Q: What does ML-r2SCAN give for the interface between Os<sub>3</sub>Mg and amorphous hafnium oxide (remark: a learned potential made the glass)?
A: The work of separation with slabs frozen at the interface geometry is 2.73 J m⁻².

Task: estimate the ML-r2SCAN result for a (11-1)-oriented surface of Sr<sub>5</sub>Zr<sub>2</sub>N<sub>6</sub> (C2/m, #12).
Answer: ionization potential (IP) 2.29 eV